# Learned estimates of DFT results for known or invented materials

Ti₂FeCo₉ [#123] was studied in ML-r2SCAN, where its resistivity–mean free path product along the best axis equals 11 ×10⁻¹⁶ Ω m². Within ML-r2SCAN, Ca₃Ta₃ZnCo₁₉Ru₃ [#38] is found to have a resistivity–mean free path product along the best axis of 17 ×10⁻¹⁶ Ω m². Mg₄Al₂CrGa₂ [#31] was studied in ML-r2SCAN, where its resistivity–mean free path product along the best axis equals 16 ×10⁻¹⁶ Ω m². TiPtAu₆ [#12] was studied in ML-r2SCAN, where its resistivity–mean free path product along the best axis equals 15 ×10⁻¹⁶ Ω m². Zr5MoRu4 [P4/mmm] was studied in ML-r2SCAN, where its resistivity–mean free path product along the best axis equals 11 ×10⁻¹⁶ Ω m². ordered BaNi₃Sb₀.₅As₀.₅ [#166] was studied in ML-r2SCAN, where its resistivity–mean free path product along the best axis equals 17 ×10⁻¹⁶ Ω m². Within ML-r2SCAN, ordered Sc₇Al₀.₅Ga₁.₅Fe₂₁Mo₂ [#123] is found to have a resistivity–mean free path product along the best axis of 19 ×10⁻¹⁶ Ω m². Within ML-r2SCAN, Li₂Cu₃Sr₂ [#55] is found to have a resistivity–mean free path product along the best axis of 16 ×10⁻¹⁶ Ω m². Within ML-r2SCAN, La₂MgZn₆ [#4] is found to have a resistivity–mean free path product along the best axis of 16 ×10⁻¹⁶ Ω m². CaIrSi₂ [#87] was studied in ML-r2SCAN, where its resistivity–mean free path product along the best axis equals 17 ×10⁻¹⁶ Ω m². Ca₂Mg₂O [#25] was studied in ML-r2SCAN, where its resistivity–mean free path product along the best axis equals 13 ×10⁻¹⁶ Ω m². Within ML-r2SCAN, Zr₆TiGa₂ [#189] is found to have a resistivity–mean free path product along the best axis of 14 ×10⁻¹⁶ Ω m². Within ML-r2SCAN, Hf₅PtRu₄ [#123] is found to have a resistivity–mean free path product along the best axis of 15 ×10⁻¹⁶ Ω m². NiRh₆Al [#10] was studied in ML-r2SCAN, where its resistivity–mean free path product along the best axis equals 8 ×10⁻¹⁶ Ω m². ZnIn₃Te₄ [#71] was studied in ML-r2SCAN+rVV10, where its resistivity–mean free path product along the best axis equals 19 ×10⁻¹⁶ Ω m². BiVTe₂ [#2] was studied in ML-r2SCAN, where its resistivity–mean free path product along the best axis equals 22 ×10⁻¹⁶ Ω m². Co₅GaB₂ [#71] was studied in ML-r2SCAN, where its resistivity–mean free path product along the best axis equals 12 ×10⁻¹⁶ Ω m². Within ML-r2SCAN, Pt2AgSn [Cmcm] is found to have a resistivity–mean free path product along the best axis of 9 ×10⁻¹⁶ Ω m². Within ML-r2SCAN, La₂Cu₃Al₅ [#82] is found to have a resistivity–mean free path product along the best axis of 18 ×10⁻¹⁶ Ω m². ScZr₃Pt₂ [#194] was studied in ML-r2SCAN, where its resistivity–mean free path product along the best axis equals 15 ×10⁻¹⁶ Ω m². Pr₂Ga₈CoAg₄Au₃ [#12] was studied in ML-r2SCAN, where its resistivity–mean free path product along the best axis equals 16 ×10⁻¹⁶ Ω m². Within ML-r2SCAN, La2Mg3Sn4 [C2/m] is found to have a resistivity–mean free path product along the best axis of 24 ×10⁻¹⁶ Ω m². MgGa₅ [#12] was studied in ML-r2SCAN, where its resistivity–mean free path product along the best axis equals 6.8 ×10⁻¹⁶ Ω m². Within ML-r2SCAN, DyGaAlGe [#160] is found to have a resistivity–mean free path product along the best axis of 17 ×10⁻¹⁶ Ω m². Within ML-r2SCAN, La3Zr3TaN8 [R-3m] is found to have a resistivity–mean free path product along the best axis of 21 ×10⁻¹⁶ Ω m². Within ML-r2SCAN, Li8NbCd16Si7 [P4/mmm] is found to have a resistivity–mean free path product along the best axis of 25 ×10⁻¹⁶ Ω m². Within ML-r2SCAN+rVV10, Sc₃TeS [#11] is found to have a resistivity–mean free path product along the best axis of 21 ×10⁻¹⁶ Ω m². Within ML-r2SCAN, Sc₅In₆ [#71] is found to have a resistivity–mean free path product along the best axis of 19 ×10⁻¹⁶ Ω m². Within ML-r2SCAN, RhSnP [Pnma] is found to have a resistivity–mean free path product along the best axis of 15 ×10⁻¹⁶ Ω m². Y₅Ni₄Zn [#123] was studied in ML-r2SCAN, where its resistivity–mean free path product along the best axis equals 10 ×10⁻¹⁶ Ω m². Within ML-r2SCAN, BaSr2Pd3 [P-4c2] is found to have a resistivity–mean free path product along the best axis of 43 ×10⁻¹⁶ Ω m². Ge4AsTe3 [I4/mmm] was studied in ML-r2SCAN+rVV10, where its resistivity–mean free path product along the best axis equals 15 ×10⁻¹⁶ Ω m².